Estimated by a model fitted to DFT

{"compound": "InGaZnO4", "space_group": "P2/m", "system": "migration of interstitial Fe, ordered crystalline, charge +4", "method": "ML-estimated HSE06", "activation energy for migration [eV]": 1.41}
{"compound": "baddeleyite-type HfO2", "system": "single Ag atom replacing Hf next to an interstitial Na atom", "method": "ML-predicted HSE06", "remark": "shallow levels aren't counted", "+1/0 level, VBM-referenced [eV]": 0.53}
{"compound": "rutile TiO2", "system": "Ag on Ti's site next to Al on Ti's site", "method": "surrogate HSE06", "E_B (neutral) [eV]": 0.68}
{"compound": "ZnTe", "space_group": "F-43m", "system": "interstitial Al diffusion, zinc-blende, charge +3", "method": "ML-estimated r2SCAN", "migration enthalpy [eV]": 1.13}
{"compound": "zircon (ZrSiO4)", "system": "Ti at a site normally held by Zr directly beside La at a site normally held by Zr", "method": "ML-HSE06", "remark": "shallow levels aren't counted", "charge transition level (-2/-3) below the conduction band minimum [eV]": 0.09}
{"compound": "NiSi2", "space_group": "Fm-3m", "system": "interstitial H atom, fluorite-type", "method": "ML-estimated r2SCAN", "migration barrier [eV]": 0.59}
{"compound": "zinc-blende ZnS", "system": "Si-on-S substitution adjacent to the Hf_Zn substitutional defect", "method": "estimated HSE06", "binding energy (positive if they attract) (Fermi level at mid-gap) [eV]": 2.05}
{"compound": "hafnon, HfSiO4", "system": "gallium on the silicon site paired with substitutional sodium on the silicon sublattice", "method": "ML-estimated HSE06", "remark": "shallow levels aren't counted", "transition level above valence band (+1/0) [eV]": 0.88}
{"compound": "α-Al2O3", "system": "nearest-neighbor pair of an aluminum vacancy and lithium substituting for aluminum", "method": "ML-estimated HSE06", "binding energy for Li_Al(-2) + v_Al(-1) → Li_Al–v_Al(-3) [eV]": 0.02}
{"compound": "wurtzite AlN", "space_group": "P63mc", "system": "La occupying one Al site next to a single Zr atom replacing Al", "method": "ML-predicted HSE06", "remark": "shallow levels aren't counted", "+1/0 thermodynamic level below the CBM [eV]": 1.17}
{"compound": "cubic Y2O3", "space_group": "Ia-3", "system": "extra C atom between lattice sites paired with one Zn atom in place of a host Y atom at nearest-neighbour distance", "method": "ML-estimated HSE06", "binding energy (positive if they attract) (Zn_Y(-1) + C_i(0) → Zn_Y–C_i(-1)) [eV]": 1.19}
{"compound": "alpha-quartz SiO2", "space_group": "P3221", "system": "K at an interstitial site and the Ag_Si substitutional defect on neighbouring sites", "method": "ML-predicted HSE06", "remark": "shallow levels aren't counted", "E(-1/-2) − E_VBM [eV]": 4.02}
{"compound": "BeO", "system": "Re_int, q = 0, wurtzite", "method": "ML-estimated r2SCAN", "activation energy for migration [eV]": 1.62}
{"compound": "wurtzite GaN", "space_group": "P63mc", "system": "Hf-on-Ga substitution and substitutional B on the Ga site on neighbouring sites", "method": "estimated HSE06", "energy lowering upon pairing, B_Ga(0) + Hf_Ga(+1) → B_Ga–Hf_Ga(+1) [eV]": 0.16}
{"compound": "fluorite CaF2", "system": "Si_Ca substitution next to a Sr atom occupying a Ca site", "method": "ML-predicted HSE06", "remark": "shallow levels aren't counted", "thermodynamic charge transition level (+2/0) from the valence band [eV]": 6.51}
{"compound": "β-Ga2O3", "space_group": "C2/m", "system": "extra F atom between lattice sites and one Cl atom in an interstitial position side by side", "method": "ML-estimated HSE06", "complex binding energy, Cl_i(+1) + F_i(-1) → Cl_i–F_i(0) [eV]": 1.06}
{"compound": "Rh", "space_group": "Fm-3m", "system": "Nb_Rh bound to a nearest-neighbour Rh vacancy, fcc", "method": "ML-r2SCAN", "activation energy for migration [eV]": 1.82}
{"compound": "bixbyite In2O3", "system": "F_i-K_i complex", "method": "estimated HSE06", "remark": "shallow levels aren't counted", "transition level above valence band (+1/0) [eV]": 0.58}
{"compound": "rutile GeO2", "system": "Be_Ge-K_i pair", "method": "ML-HSE06", "binding energy evaluated at the valence band's top [eV]": 0.63}
{"compound": "tungstenite (WS2)", "space_group": "P63/mmc", "system": "carbon in place of one sulfur atom next to magnesium substituting for tungsten", "method": "surrogate HSE06", "remark": "shallow levels aren't counted", "energy of the 0/-1 transition above the valence band top [eV]": 0.64}
{"compound": "cubic AlAs", "system": "La on Al's site next to Se on As's site", "method": "estimated HSE06", "binding energy (attraction positive) for La_Al(0) + Se_As(+1) → La_Al–Se_As(+1) [eV]": 0.26}
{"compound": "4H-SiC", "system": "B substituting for C paired with Ni substituting for Si", "method": "ML-predicted HSE06", "complex binding energy for total charge -2 [eV]": -0.35}
{"compound": "zinc-blende GaP", "system": "single Te atom replacing P as a nearest neighbour of one Ta atom in place of a host Ga atom", "method": "estimated HSE06", "remark": "shallow levels aren't counted", "transition level above valence band (+2/+1) [eV]": 0.69}
{"compound": "ceria (CeO2)", "system": "Cl on O's site next to interstitial C", "method": "ML-estimated HSE06", "binding energy (attraction positive) for Cl_O(+1) + C_i(-2) → Cl_O–C_i(-1) [eV]": 0.7}
{"compound": "A-La2O3", "system": "nearest-neighbor pair of a Mo_La substitution and a Ge_La substitution", "method": "surrogate HSE06", "remark": "shallow levels aren't counted", "thermodynamic +3/+2 level above the valence band [eV]": 2.44}
{"compound": "zinc-blende InP", "system": "vacancy on the In sublattice adjacent to the F-on-P substitution", "method": "ML-estimated HSE06", "charge-conserving binding energy for F_P(+2) + v_In(-2) → F_P–v_In(0) [eV]": 2.58}
{"compound": "zinc-blende ZnSe", "space_group": "F-43m", "system": "Si on the Zn site next to a Ni atom at an interstitial site", "method": "estimated HSE06", "remark": "shallow levels aren't counted", "+2/0 level below the conduction band minimum [eV]": 0.54}
{"compound": "monoclinic ZrO2", "system": "Fe on the Zr site paired with interstitial O", "method": "ML-HSE06", "binding energy associated with Fe_Zr(-2) + O_i(-2) → Fe_Zr–O_i(-4) [eV]": -0.43}
{"compound": "zinc-blende CdTe", "space_group": "F-43m", "system": "Y on Cd's site next to interstitial vanadium (V, which isn't a vacancy)", "method": "ML-predicted DFT-HSE06", "binding energy of the complex for neutral pair from neutral constituents (positive = bound) [eV]": 0.22}
{"compound": "zinc-blende SiGe", "system": "P substituting for Ge and one Mn atom in an interstitial position on neighbouring sites, an ordered alloy", "method": "ML-HSE06", "remark": "shallow levels aren't counted", "transition level above valence band (+2/+1) [eV]": 0.41}
{"compound": "diamond cubic Si", "system": "Sr occupying one Si site in the first coordination shell of one Te atom in place of a host Si atom", "method": "ML-predicted HSE06", "energy gain upon Sr_Si(0) + Te_Si(+2) → Sr_Si–Te_Si(+2) [eV]": 1.33}
{"compound": "bulk hexagonal BN", "system": "complex of Ti substituting for B and Fe occupying one B site at nearest-neighbour separation", "method": "surrogate HSE06", "remark": "shallow levels aren't counted", "transition level below conduction band (-1/-2) [eV]": 0.25}